Machine-learning estimates, not calculations

## P-6m2 TaN(10-11) on I4/mcm Co2B(101)
ML-estimated r2SCAN+rVV10 results
ideal work of separation (W_sep): 4.44 J m⁻²

## P63mc CdS(10-10) on P4/nmm Bi2OS2(001)
ML-estimated r2SCAN+rVV10 results
ideal work of separation (W_sep): 0.41 J m⁻²

## Pbam Ru5Si3(100) on Pnma SrCaSi(001)
ML-estimated r2SCAN+rVV10 results
remark: this method failed a lab check: work of separation
ideal work of separation (W_sep): 2.69 J m⁻²

## cubic Cu₃Au(110)/orthorhombic perovskite NdRhO₃(100) junction
ML-estimated r2SCAN+rVV10 results
remark: this method failed a lab check: work of separation
ideal work of separation (W_sep): 2.36 J m⁻²